Surrogate-model predictions

rutile (TiO2), beryllium incorporated on the titanium sublattice complexed with lutetium incorporated on the titanium sublattice (Be_Ti–Lu_Ti) by ML-predicted DFT-HSE06 → binding energy (positive if they attract) (Fermi level at mid-gap) 0.06 eV
monoclinic ZrO2 (P21/c), Be on Zr's site next to Y on Zr's site by ML-estimated DFT-HSE06 (remark: shallow levels aren't counted) → transition level above valence band (+1/0) 0.71 eV
β-SiC, tellurium incorporated on the carbon sublattice complexed with a hydrogen interstitial defect (Te_C–H_i) by ML-DFT-HSE06 (remark: shallow levels aren't counted) → transition level above valence band (+3/+1) 0.66 eV
zinc-blende SiGe, tin incorporated on the germanium sublattice complexed with strontium incorporated on the silicon sublattice (Sn_Ge–Sr_Si), an ordered alloy by estimated DFT-HSE06 (remark: shallow levels aren't counted) → transition level below conduction band (0/-1) 0.48 eV
2H-WSe2 (P63/mmc), Ta on W's site next to interstitial Li by surrogate DFT-HSE06 → binding energy (positive if they attract) (Fermi level at mid-gap) 0.41 eV
w-AlN, sodium incorporated on the aluminum sublattice complexed with a manganese interstitial defect (Na_Al–Mn_i) by ML-predicted DFT-HSE06 → binding energy (positive if they attract) (Na_Al(-2) + Mn_i(+2) → Na_Al–Mn_i(0)) 3.09 eV
zinc-blende InP (F-43m), Ga on P's site next to Zr on In's site by ML-predicted DFT-HSE06 (remark: shallow levels aren't counted) → transition level below conduction band (0/-1) 0.55 eV
beta-Ga2O3, lutetium incorporated on the gallium sublattice complexed with a fluorine interstitial defect (Lu_Ga–F_i) by ML-predicted DFT-HSE06 (remark: shallow levels aren't counted) → transition level above valence band (+1/0) 0.46 eV
tetragonal SrTiO3 (I4/mcm), fluorine incorporated on the oxygen sublattice complexed with gallium incorporated on the titanium sublattice (F_O–Ga_Ti) by ML-predicted DFT-HSE06 (remark: shallow levels aren't counted) → transition level above valence band (+1/0) 0.38 eV
wurtzite BeO (P63mc), indium incorporated on the beryllium sublattice complexed with a missing oxygen atom (In_Be–v_O) by ML-estimated DFT-HSE06 → binding energy (positive if they attract) (In_Be(-1) + v_O(-2) → In_Be–v_O(-3)) 4.48 eV
bixbyite In2O3, Cl_i diffusion, q=+3 by ML-estimated DFT-HSE06 → migration barrier 1.8 eV
zinc-blende AlAs (F-43m), C on As's site next to Cl on As's site by ML-estimated DFT-HSE06 → binding energy (positive if they attract) (Fermi level at the conduction band's bottom) 0.22 eV
cubic GaP, chlorine incorporated on the phosphorus sublattice complexed with chlorine incorporated on the phosphorus sublattice (Cl_P–Cl_P) by ML-DFT-HSE06 → binding energy (positive if they attract) (Cl_P(+1) + Cl_P(+1) → Cl_P–Cl_P(+2)) 0.57 eV
wurtzite ZnO (P63mc), C on O's site next to Li on Zn's site by ML-predicted DFT-HSE06 → binding energy (positive if they attract) (C_O(+2) + Li_Zn(-1) → C_O–Li_Zn(+1)) 1.73 eV
beta-Si3N4, lanthanum incorporated on the silicon sublattice complexed with yttrium incorporated on the silicon sublattice (La_Si–Y_Si) by ML-predicted DFT-HSE06 (remark: shallow levels aren't counted) → transition level above valence band (-1/-2) 2.04 eV
diamond cubic Si (Fd-3m), single vacancy complexed with a vanadium interstitial defect by ML-predicted DFT-HSE06 → binding energy (positive if they attract) (between neutral defects) 3.05 eV